Approximate values from a learned model for materials that may not exist (not calculations).

Calculations on the GaSb/Hg₀.₃₁₂₅Zn₀.₆₈₇₅Se₀.₁₈₇₅Te₀.₈₁₂₅ heterojunction on a (110) InAs substrate with ML-HSE06 + spin-orbit coupling (remark: this method failed a lab check) yield a CBO (second layer − the first layer) of -0.2 eV.
Calculations on amorphous La8Se52S40 with ML-r²SCAN+rVV10 (remark: a learned potential made the glass) yield a Young's modulus (Y) of 14 GPa.
With ML-r²SCAN+rVV10, we obtain for the TaN(100)/single-layer α-In₂Se₃ (tetrahedral In down) junction an ideal work of separation (unrelaxed) of 2.9 J m-2.
With ML-r²SCAN, we obtain for β-ytterbium borate an effective mass of a hole (m*_h) of 3 m0.
With ML-RPBE, we obtain for the (001) surface of Pt₉CrTi₂ (P4/mmm) a hydrogen adsorption energy calculated with the RPBE functional of -0.3 eV.
With ML-HSE06, we obtain for Na₃KSe₂ (P3̄m1) an electronic part of the relative permittivity (ε_el) of 3.6.
With ML-HSE06, we obtain for AgIn5S8 (F-43m) an electronic part of the relative permittivity (ε_el) of 6.5.
With ML-r²SCAN, we obtain for CaNaPS₄ (P2₁/m) a static dielectric constant ε_0 of 10.
Calculations on amorphous La₂O₃-SiO₂-TiO₂ (42.9 mol% La₂O₃ and 7.1 mol% TiO₂, balance SiO₂) with an ML model of a learned potential yield a ρ of 5.0 g/cc.
With ML-HSE06, we obtain for Zr incorporated on the La sublattice in lanthanum calcium oxyborate (Ca₄LaO(BO₃)₃) (Cm) (remark: further charges may be stable) a (1+/0) CTL above the VBM of 5.3 eV.
With ML-HSE06, we obtain for RhMg₄LiF₁₂ (P2₁) an estimated E_gap of 4.3 eV.
With ML-r²SCAN+rVV10, we obtain for amorphous Ga₂O₃-SnO₂ (49.6 mol% SnO₂, balance Ga₂O₃) (remark: a learned potential made the glass) a Young's modulus (Y) of 128 GPa.
Calculations on a dilute Bi impurity in germanium (Ge) (R3̄m) with ML-r²SCAN+rVV10 yield a solution enthalpy referenced to the pure solute element of 1.4 eV.
Calculations on Zn₃CoSc₈ (P6₃mc) with ML-r²SCAN yield a shear modulus G of 36 GPa.
Calculations on the (011) surface of BeZr₂N₆O₁₈ (Pnma) with ML-r²SCAN yield an ionization potential of 7.8 eV.
Calculations on a cubic BaZrO₃(100)/cubic SrO(100) junction with ML-r²SCAN+rVV10 (remark: this method failed a lab check) yield a work of separation (WoS) of 1.5 J m-2.
With ML-r²SCAN, we obtain for Li4HfS4 (Pnma) a shear modulus G of 13 GPa.
Calculations on Tl₄Zr₂Sc₂C₃ (R3̄m) with ML-r²SCAN yield a formation energy per atom of -0.6 eV per atom.
With ML-r²SCAN, we obtain for Ba₃MgSi₂Pt₄ (P3̄) an estimated E_gap of 0.0 eV.
With ML-r²SCAN+rVV10 with HSE06 band edges, we obtain for cubic TiN(100)/spinel ZnRh₂O₄(100) (remark: this method failed a lab check) a Schottky barrier to the conduction band of 1.5 eV.
Calculations on a hexagonal WN(101̄0)/hexagonal V₂AlC(0001) junction with ML-r²SCAN+rVV10 (remark: this method failed a lab check) yield a work of separation (WoS) of 4.8 J m-2.
Calculations on Mg vacancy (V_Mg) diffusion in magnesium metasilicate (MgSiO₃) (P2₁/c) (ion charge: 2, path: the easiest) with ML-HSE06 on a learned potential's paths yield a migration barrier of 1.3 eV.
With ML-r²SCAN with hybrid band edges, we obtain for GaAs covered by a-AlErO₃ (remark: a learned potential made the glass; this method failed a lab check; 4f levels left out) a CBO (insulator − the semiconductor) of 2.2 eV.
Calculations on single-layer WS₂ covered by a-Si₀.₇Be₀.₃O₁.₇ with ML-r²SCAN with hybrid band edges (remark: a learned potential made the glass; this method failed a lab check) yield a CBO (insulator − the semiconductor) of 2.8 eV.